Values estimated by a neural network for possibly hypothetical materials (not calculations).

Zr₂Co₃Al₂ [C2/m] | ML-r2SCAN meta-GGA | colour parameter L*: 77.9
Ti2Os3Si [P63/mmc] | ML-r2SCAN meta-GGA | colour parameter L*: 81.0
Ca₂Mg₆In₃ [P6̄2m] | ML-r2SCAN meta-GGA | colour parameter L*: 84.1
PtFeGe₂ [P1] | ML-r2SCAN meta-GGA | colour parameter L*: 77.6
Mo₂WAl [Fm3̄m] | ML-r2SCAN meta-GGA | colour parameter L*: 79.1
Sc₆MnSn₂ [P6̄2m] | ML-r2SCAN meta-GGA | colour parameter L*: 71.5
Ca₂ScZrAs₄ [P2/m] | ML-r2SCAN meta-GGA | colour parameter L*: 67.4
Zn₃Pt₁₂Sn [P4/mmm] | ML-r2SCAN meta-GGA | colour parameter L*: 84.8